The following values are all machine-learning estimates of the named functional's results, rather than calculations or measurements. Some random noise has been added.

Our ML-predicted HSE06 estimate of the overall cluster binding energy (all species neutral, positive when more stable than the fully separated parts) for a single Al3SbV defect in Ge is about 2.6 eV.
Turning to the Bi3V cluster in diamond cubic Si (#227), the ML-predicted HSE06 total complex binding energy (summed formation energies of the neutral constituents minus that of the neutral cluster) amounts to 5.49 eV.
At the ML-predicted HSE06 level, the binding energy (neutral defects, positive if bound) for the Ti–Mn complex (Ti_Ge–Mn_i) in Ge is 2.74 eV.
Within ML-predicted HSE06, the binding energy (positive if they attract) (between neutral defects) for the Re_Si-B_i complex in diamond cubic silicon (Fd-3m, No. 227) comes to about 3.0 eV.
ML-predicted HSE06 | the vacancy-centred N4V cluster in diamond-cubic Ge (Fd-3m) with a single W interstitial attached (remark: all defects neutral) | incremental interstitial binding energy | about 3.5 eV
When the Ti interstitial held at a vacancy whose nearest neighbours include three Te in elemental silicon-I is treated with ML-predicted HSE06, the capture energy (drop in energy on adding one neutral interstitial to the neutral cluster) is 1.3 eV.
Applied to diamond-cubic Ge (No. 227) containing an extra Cr atom between lattice sites attached to a single C3V defect, ML-predicted HSE06 gives the sequential binding energy (energy with which the preformed neutral cluster holds one further neutral interstitial) as about 4.15 eV.
The ML-predicted HSE06 data give the binding energy (positive if they attract) (between neutral defects) for the Ta–N complex (Ta_Si–N_i) in zinc-blende SiGe (ordered alloy structure) as 2.85 eV.
For reference, the ML-predicted HSE06 sequential binding energy (energy with which the preformed neutral cluster holds one further neutral interstitial) for an interstitial Li atom held at a vacant site bordered by one Te in substitutional positions in Ge is 1.9 eV.
The ML-predicted HSE06 result for the trapping energy (energy released when the neutral cluster binds one more neutral interstitial) of the defect in diamond cubic Si (Fd-3m) made by adding interstitial Na to a vacancy with two Al on neighbouring lattice sites is 1.8 eV.
